Estimates for ideal, clean interfaces

crystal  theory  work of separation [J/m²]
hexagonal La(0001) grown on monoclinic TaSb$_2$(10$\bar{1}$)  ML-predicted r2SCAN+rVV10  2.39